# Values estimated by a neural network for known or invented materials

crystal; symmetry; functional; n∞
H2Li2O4Zr; P2_12_12_1, No. 19; ML-r2SCAN+rVV10 shifted to the HSE06 gap; 1.75
CuLaS3Sr; Pnma, No. 62; ML-r2SCAN+rVV10 shifted to the HSE06 gap; 2.47
C6H10I2N4; P21/c; ML-r2SCAN+rVV10 shifted to the HSE06 gap; 1.88
PoTe2; R-3m, No. 166; ML-r2SCAN+rVV10 shifted to the HSE06 gap; 5.15
InSbF6; P3; ML-r2SCAN+rVV10 shifted to the HSE06 gap; 1.63
B11GeH17Se9Zn; P1, No. 1; ML-r2SCAN+rVV10 shifted to the HSE06 gap; 2.11
Cl2O12Sn5Te4; P2_1/c, No. 14; ML-r2SCAN+U+rVV10 shifted to the HSE06 gap; 2.17
ordered MgGeSb1.5P0.5; C2, No. 5; ML-r2SCAN shifted to the HSE06 gap; 3.39
GaLaO6W; Pmmn, No. 59; ML-r2SCAN shifted to the HSE06 gap; 2.11
Ba2SnO3; P-1; ML-r2SCAN shifted to the HSE06 gap; 2.11
F11La5O9Y5; P1, No. 1; ML-r2SCAN+U shifted to the HSE06 gap; 1.96
C14H11EuN2O11; P-1, No. 2; ML-r2SCAN shifted to the HSE06 gap + spin-orbit coupling; 1.75
Bi2H3N11; P2_1/c, No. 14; ML-r2SCAN shifted to the HSE06 gap; 2.20
GeMgO12V4; C2, No. 5; ML-r2SCAN+U shifted to the HSE06 gap; 2.07
C12H18Cl4I4Zn; P-1; ML-r2SCAN+rVV10 shifted to the HSE06 gap; 1.80
C30H14CuF8O4; P-1, No. 2; ML-r2SCAN+rVV10 shifted to the HSE06 gap; 1.78
NaSrAs3O9; P-1; ML-r2SCAN shifted to the HSE06 gap + spin-orbit coupling; 1.70
Br3CuFr; Pc, No. 7; ML-r2SCAN+rVV10 shifted to the HSE06 gap; 2.21
C15H10TeSeO2; Cc, No. 9; ML-r2SCAN+rVV10 shifted to the HSE06 gap; 1.96
GePbTe; R-3m, No. 166; ML-r2SCAN+rVV10 shifted to the HSE06 gap; 4.78
CuHgO6Os; P312, No. 149; ML-r2SCAN+U shifted to the HSE06 gap; 3.17
Mo2NaO8Tb; I-4, No. 82; ML-r2SCAN shifted to the HSE06 gap + spin-orbit coupling; 2.09
GdSeAt; Pmmn; ML-r2SCAN+rVV10 shifted to the HSE06 gap; 2.35
dirubidium trisulfide (Rb2S3); Fmmm, No. 69; ML-r2SCAN+rVV10 shifted to the HSE06 gap; 1.92
N5Nb3; P1, No. 1; ML-r2SCAN shifted to the HSE06 gap; 3.22
Sb2SSe2; I-4; ML-r2SCAN+rVV10 shifted to the HSE06 gap; 3.61
Zr2Sc2Ti6Ni2O21; I-4; ML-r2SCAN+U shifted to the HSE06 gap; 2.23
dicalcium stannate (Ca2SnO4); Pbam, No. 55; ML-r2SCAN shifted to the HSE06 gap; 1.86
AgF6O2SbTe; P2_1/c, No. 14; ML-r2SCAN shifted to the HSE06 gap; 1.64
ScCo(HCO2)3; Pmn21; ML-r2SCAN+U shifted to the HSE06 gap; 1.66
BiCsO8W2; P-3m1, No. 164; ML-r2SCAN shifted to the HSE06 gap; 1.80
OPrSbZn; P4/nmm, No. 129; ML-r2SCAN shifted to the HSE06 gap; 3.21